Machine-learning estimates, not calculations

At the surrogate DFT-HSE06 level, interstitial Co paired with K at the Al position (Coᵢ–K_Al) in AlN shows a pairing energy for K_Al× + Coᵢ•• → (K_Al–Coᵢ)•• (> 0 is attractive) of 1.57 eV. According to surrogate DFT-HSE06, Cd at the Ga position paired with Ba at the Ga position (Cd_Ga–Ba_Ga) in GaN has a pairing energy for neutral defects (> 0 is attractive) of 0.81 eV. At the estimated DFT-HSE06 level, Br on O's site next to interstitial O in beta-Ga2O3 (C2/m) shows a pairing energy for neutral defects (> 0 is attractive) of 1.44 eV. At the ML-DFT-HSE06 level, Te on O's site next to a vacancy of Ti in rutile TiO2 (P42/mnm) shows a pairing energy for neutral defects (> 0 is attractive) of -4.23 eV.